Calculated results with some random noise added

formula & space group & system & theory & remark & result \\
\hline
3C-SiC & F-43m & P dopant on a Si site paired with a vacancy on the Si sublattice & approximate hybrid DFT (HSE06) & P_Si–v_Si can rearrange into a lower defect; v_Si can rearrange into a lower defect & binding energy (positive if they attract) (P_Si(+1) + v_Si(-1) → P_Si–v_Si(0)) 0.37 eV \\
wurtzite GaN & P63mc & C on N's site next to Ca on Ga's site & approximate hybrid DFT (HSE06) & C_N–Ca_Ga(+4) may not be converged; the host may rearrange around C_N(+3) & binding energy (positive if they attract) (C_N(+3) + Ca_Ga(+1) → C_N–Ca_Ga(+4)) 3.35 eV \\
AlN & - & Zn interstitial migration, charge state 0 & approximate DFT (r2SCAN) & - & migration barrier (within the (0 0 1) plane) 0.03 eV \\
Si & - & interstitial C paired with interstitial F & approximate hybrid DFT (HSE06) & - & transition level below conduction band (0/-1) 0.94 eV \\
2H-WSe$_2$ & - & Cl dopant on a Se site paired with a Re dopant on a W site & approximate hybrid DFT (HSE06) & the donor level of Re_W is probably too deep & binding energy (positive if they attract) (Cl_Se(0) + Re_W(0) → Cl_Se–Re_W(0)) 1.04 eV \\
InP & - & Be dopant on an In site paired with a P-on-In antisite defect & approximate hybrid DFT (HSE06) & - & transition level above valence band (0/-1) 1.06 eV \\
HfO$_2$ & Pca2$_1$ & Ta dopant on a Hf site paired with a Zr dopant on a Hf site & approximate hybrid DFT (HSE06) & some electrons of Ta_Hf–Zr_Hf(-4) may be the host's own; some electrons of Ta_Hf–Zr_Hf(-5) may be the host's own; Ta_Hf–Zr_Hf(-5) may not be converged & transition level above valence band (-4/-5) 5.55 eV \\
Ge & - & vacancy-mediated As diffusion on the Ge sublattice, charge state -2, unpaired electrons: 1 & approximate DFT (r2SCAN) & At the lowest form or the saddle a carrier is only weakly bound, and spreads over much of the supercell; The program warned of excitonic_instability at the lowest form or on the highest hop, so an electronic state may not be the lowest & migration barrier (in all three dimensions) 0.43 eV \\
Ga$_2$O$_3$ & C2/m & Fe interstitial migration, β-phase, charge state +3, unpaired electrons: 5 & approximate DFT (r2SCAN) & - & migration barrier (along [0 1 0]) 0.55 eV \\
alpha-quartz SiO$_2$ & P3$_2$21 & Ga dopant on a Si site paired with interstitial K & approximate hybrid DFT (HSE06) & the host may rearrange around Ga_Si–K_i(-2); some electrons of Ga_Si–K_i(-2) may be the host's own & transition level below conduction band (0/-2) 1.35 eV \\
rhombohedral LaAlO$_3$ & - & Si dopant on an Al site paired with a vacancy on the Al sublattice & approximate hybrid DFT (HSE06) & the host may rearrange around Si_Al–v_Al(+1) & binding energy (positive if they attract) (Si_Al(+1) + v_Al(0) → Si_Al–v_Al(+1)) 0.06 eV \\
ordered Hf$_{0.5}$Zr$_{0.5}$O$_2$ & Pc & vacancy on the Zr sublattice paired with interstitial H, ordered alloy & approximate hybrid DFT (HSE06) & the host may rearrange around v_Zr–H_i(+1); the host may rearrange around v_Zr–H_i(0) & transition level above valence band (+1/0) 1.39 eV \\